Machine-learning estimates, not calculations

tantalum diboride (0001) deposited on Ru<sub>5</sub>Si<sub>3</sub> (010)
functional: ML-predicted r²SCAN+rVV10
ideal work of separation: 5.5 J/m2